Surrogate-model predictions for real and hypothetical materials (not simulated directly)

compound; symmetry; system; functional; remark; result
CaPt2ZnSi; P4/nmm, #129; -; ML-r²SCAN; -; formation energy from the elements -0.95 eV per atom
I-42m Ag2BaGeS4(001) on Fm-3m NaBr(100), fit 3; -; -; ML-r²SCAN+rVV10; this method failed a lab check; W_sep 0.30 J m-2
Zn20Ir2Ru6Pt3Rh9; P4/mmm, #123; -; ML-r²SCAN; -; plasma frequency 5.68 eV
Ti2Al4Cu5B4Ir5; Pm, #6; Vac_Al×, aluminum-rich environment; ML-r²SCAN; -; formation energy 1.85 eV
ScAl2In2Ga4Sb3; Pm; (001) surface; ML-PBEsol; -; surface energy γ 0.50 J m-2
crystalline Ta3YN4 on a-HfSiO4; -; -; ML-r²SCAN; a learned potential made the glass; rigid work of separation 1.22 J m-2
ThZrMoO6; P-31c, #163; -; ML-r²SCAN+U; -; electron band mass 4.1 m_0
La3AuCo2O9; C2/c, #15; -; ML-r²SCAN+U; -; effective mass (holes) 1.93 m_0
Ru(10-10)/1L-antimonene junction; -; -; ML-r²SCAN+rVV10; -; unrelaxed W_sep 3.65 J m-2
Y4PSe3; I4/mmm, #139; -; ML-r²SCAN+rVV10; -; formation energy from the elements -2.06 eV per atom
Ta3Al2N; P4_132, #213; -; ML-r²SCAN; -; mean linear CTE at 300 K 6.5 10⁻⁶/K
SrNd2BeO5; Pna21; (120) surface; ML-r²SCAN; 4f levels left out; ionization potential 4.82 eV
Nb3Mo on amorphous ZrO2 with 7 O/nm² between them; -; -; ML-r²SCAN; "a learned potential made the glass; this method failed a lab check"; gate electrode EWF 4.14 eV
LuIr2(111) (Fd-3m) contact to ZrSe2(0001) (P-3m1); -; -; ML-r²SCAN+rVV10 with HSE06 band edges; this method failed a lab check; n-type SBH 0.14 eV
Sr5Ca15Cd4Ag6Rh2; P-1; -; ML-r²SCAN; -; predicted bandgap 0.00 eV
Zn2SbN3; P4_2/mnm, #136; -; ML-HSE06; -; predicted bandgap 1.24 eV
CuZn(110) on PdCoO2(01−12) (delafossite structure); -; -; ML-r²SCAN+rVV10; this method failed a lab check; W_sep 1.99 J m-2
Cu6Zn3As4Te12; R3, #146; Vac_Te; ML-DD-RSH-CAM; further charges may be stable; (+1/0) defect level above the top of the valence band 0.32 eV
YAlSn2O7; P2_1/c, #14; -; ML-r²SCAN+U; -; shear modulus G 81 GPa
Er3CuSnS7; P63; Fe on Er's site; ML-r²SCAN with HSE06 band edges; "further charges may be stable; 4f levels left out"; (0/−1) defect level above the top of the valence band 1.18 eV
amorphous SiO2/HfO2 with an oxide layer of 75% Li and 25% Y; -; -; ML-r²SCAN; "a learned potential made the glass; this method failed a lab check; the HfO2 is largely crystalline"; Vth shift -0.757 V
K2TlBSe3; P2_1/m, #11; -; ML-r²SCAN+rVV10; -; predicted bandgap 2.14 eV
YAlMn; Pnma, #62; Vac_Y×, yttrium-rich environment; ML-r²SCAN; -; formation energy 3.10 eV
Ti2Rh9Bi; P4/mmm, #123; -; ML-r²SCAN; -; bulk modulus K 232 GPa
amorphous SiO2/HfO2 with an oxide layer of 50% Nb and 50% Ta; -; -; ML-r²SCAN; "a learned potential made the glass; this method failed a lab check; the HfO2 is largely crystalline"; Vth shift -0.224 V
La2DyScO6(001) slab; P2_1/c, #14; -; ML-r²SCAN; -; surface energy γ 1.22 J m-2
KTa0.75Nb0.25O3/PbHf0.5Ti0.5O3 heterojunction on SrTiO3(001); -; -; an ML model of a dielectric-dependent hybrid with spin–orbit coupling; this method failed a lab check; barrier height for electrons going from KTa0.75Nb0.25O3 to PbHf0.5Ti0.5O3 0.72 eV
Rb3Pu3ZnCo5Cl24; P-1, #2; -; ML-r²SCAN+U; -; effective mass (holes) 27.5 m_0
Zr4Co2N(111) slab; Fd-3m, #227; -; ML-RPBE; -; adsorption energy of OH calculated with the RPBE functional -2.03 eV
Zr5MoN6; C2/m; neutral N vacancy, N-rich; ML-r²SCAN; -; formation energy 2.45 eV
PtAu7Al2(102) slab; I4/mmm, #139; -; ML-r²SCAN; -; surface energy γ 1.01 J m-2
Ta24Ir5Au3(100) slab; Im-3, #204; -; ML-r²SCAN; -; surface energy γ 2.95 J m-2